ML-r²SCAN+rVV10 predicts that amorphous W82Si18 (2.855 g/cc) (remark: a learned potential made the glass) has an energy of formation of 0.52 eV/atom.

ML-r²SCAN+rVV10 gives amorphous Ge73Se14Sb7Te6 (remark: a learned potential made the glass) an energy of formation of 0.11 eV/atom.

ML-r²SCAN+rVV10 gives amorphous Se54Te27Sb19 (remark: a learned potential made the glass) an energy of formation of -0.02 eV/atom.

ML-r²SCAN+rVV10 gives amorphous In41Si27Ga26Zn6 oxide (remark: a learned potential made the glass) an energy of formation of -2.18 eV/atom.